| formula | space group | method | result |
|---|---|---|---|
| Rh₂Sn₁₂CuAl₆ | Pmmn | ML-r2SCAN meta-GGA | plasma energy 3.70 eV |
| Pt₄Sc₃Ge₂Si₂ | Immm | ML-r2SCAN meta-GGA | plasma energy 2.99 eV |
| CuYSb₂ | P4/nmm | ML-r2SCAN+rVV10 | plasma energy 5.01 eV |
| Rh₂Ni₂Mo | C2/m | ML-r2SCAN meta-GGA | plasma energy 4.15 eV |
| Y3MgPt | P21/m | ML-r2SCAN meta-GGA | plasma energy 2.05 eV |
| V₈NbZr₃ | R3m | ML-r2SCAN meta-GGA | plasma energy 2.60 eV |
| Pt₅ScSi₃ | Cmcm | ML-r2SCAN meta-GGA | plasma energy 3.18 eV |
| IrFeY | Cmcm | ML-r2SCAN meta-GGA | plasma energy 2.87 eV |
| PdZn₂In₅ | Pbam | ML-r2SCAN meta-GGA | plasma energy 6.57 eV |
| Cu₂ZrZn | P4/mmm | ML-r2SCAN meta-GGA | plasma energy 5.17 eV |
| PtAsS | Pca2₁ | ML-r2SCAN meta-GGA | plasma energy 3.17 eV |
| SnFe₃Sc₂Li₄ | Fdd2 | ML-r2SCAN meta-GGA | plasma energy 2.10 eV |
| Co₃₂V₇NbMn₈Ge₁₆ | Pm | ML-r2SCAN meta-GGA | plasma energy 1.87 eV |
| IrLaSi | P2₁3 | ML-r2SCAN meta-GGA | plasma energy 2.54 eV |
| Fe₈Y₅La₅Ge₂ | Cmc2₁ | ML-r2SCAN meta-GGA | plasma energy 1.18 eV |
| CoFe₃Si₄ | R3 | ML-r2SCAN meta-GGA | plasma energy 1.66 eV |
| RuUSi₄ | Pbam | ML-r2SCAN meta-GGA | plasma energy 1.43 eV |
| AlFe₄Ge | P4/mmm | ML-r2SCAN meta-GGA | plasma energy 3.98 eV |
| Al₂RhCr | Fm3̄m | ML-r2SCAN meta-GGA | plasma energy 4.45 eV |
| YMg7Pt5 | Imm2 | ML-r2SCAN meta-GGA | plasma energy 3.93 eV |
| Ta3Zr3CrZn2 | P-62m | ML-r2SCAN meta-GGA | plasma energy 2.70 eV |
| RuTh₂Si₃ | Imm2 | ML-r2SCAN meta-GGA | plasma energy 2.71 eV |
| Ir₂Hf₅Sb | I4/mcm | ML-r2SCAN meta-GGA | plasma energy 2.46 eV |
| CeB₄ | P4/mbm | ML-r2SCAN meta-GGA | plasma energy 2.13 eV |
| SnBi₂Ag₂ | R3̄m | ML-r2SCAN+rVV10 | plasma energy 6.95 eV |
| Sc₂YCaS₄ | P2/m | ML-r2SCAN meta-GGA | plasma energy 4.79 eV |
| Ba₂Mg₄As₃Ru₄Se₃ | Cm | ML-r2SCAN meta-GGA | plasma energy 2.19 eV |
| ErVB3 | Cmcm | ML-r2SCAN meta-GGA | plasma energy 3.34 eV |
| Au₄Ba₃Ge₄ | Immm | ML-r2SCAN meta-GGA | plasma energy 3.36 eV |
| Co₈V₈Sc₃Y | P4/mbm | ML-r2SCAN meta-GGA | plasma energy 2.03 eV |
| Bi₄SnIn₁₅ | P4/mmm | ML-r2SCAN+rVV10 | plasma energy 6.88 eV |
| VNbSe₅ | P2₁/m | ML-r2SCAN+rVV10, from the Fermi surface | ⟨ω_p⟩ 1.68 eV |